Surrogate-model predictions

crystal; method; remark; work of separation W_sep [J m-2]
Fm-3m Cu(110) grown on P6/mmm ThNi2(0001); estimated r²SCAN+rVV10; -; 3.76
Pm-3m LaAlO3(110) on Pnma CaSnO3(010); estimated r²SCAN+rVV10; -; 2.43
I4/mcm Ta5Si3(110) grown on Fm-3m Ni(110); estimated r²SCAN+rVV10; -; 5.23
Pm-3m NdZn(100) on I-42d SiO2(001); estimated r²SCAN+rVV10; this method failed a lab check: work of separation; 2.67
NiAl(110) on Zr-ended CaZrO3(010) (orthorhombic perovskite structure); estimated r²SCAN+rVV10; this method failed a lab check: a work of adhesion's change between two substrates; 1.27
P63/m Ti3Se4(10-10) grown on P4/nmm BiOCl(001); estimated r²SCAN+rVV10; this method failed a lab check: work of separation; 0.74
P-421c Pd4Se(001) grown on Cmcm LaRh(010); estimated r²SCAN+rVV10; -; 3.11
P42/mnm TaO2(110) grown on Pbcm PbO(100); estimated r²SCAN+rVV10; this method failed a lab check: work of separation; 0.45
R-3m Ba3P2O8(0001) grown on Pnna BiTaO4(010); estimated r²SCAN+rVV10; -; 0.72
Fm-3m Co2MnGe(111) grown on R-3m RbNdO2(10-14); estimated r²SCAN+rVV10; this method failed a lab check: work of separation; 1.46
Pm-3m Ba3SnO(110) on Fm-3m Rh2P(110); estimated r²SCAN+rVV10; -; 1.57
Cmcm YGe3(010) on I41/amd In2S3(001); estimated r²SCAN+rVV10; this method failed a lab check: work of separation; 2.13
P42/mnm MoO2(001) grown on P42/nmc HfO2(100); estimated r²SCAN+rVV10; this method failed a lab check: work of separation; 1.66
I41/a ZrGeO4(112) grown on Ibam Ba2ZnAs2(010); estimated r²SCAN+rVV10; -; 1.13
P4/nmm AgLaOS(001) on Pbca ZnSb(010); estimated r²SCAN+rVV10; -; 1.02
Pa-3 PdAs2(110) grown on Pa-3 PtAs2(110); estimated r²SCAN+rVV10; this method failed a lab check: work of separation; 3.1
P6/mmm TaB2(0001) grown on R-3m RbHoO2(10-11); estimated r²SCAN+rVV10; this method failed a lab check: work of separation; 0.86
Cmcm Hf3AlN(001) on Imm2 Cu2GeTe3(121); estimated r²SCAN+rVV10; -; 2.3
Pnma Ru4Si3(001) on Pnma ZrPtGe(001); estimated r²SCAN+rVV10; -; 3.6
Fm-3m TiN(100) grown on Fm-3m ErSb(100); estimated r²SCAN+rVV10; -; 1.22
Al(001)/TaN(001) (rock salt structure) interface; estimated r²SCAN+rVV10; this method has passed no lab check, and failed one on pairs that react; 2.13
Ibam V6Si5(010) grown on P6/mmm NbAu2(10-10); estimated r²SCAN+rVV10; -; 4.43
Im-3m Cs(100) grown on Pm-3m RbCaF3(110); estimated r²SCAN+rVV10; this method failed a lab check: work of separation; 0.29
Im-3m Li(110) on P21/c MoO2(010); estimated r²SCAN+rVV10; -; 2.5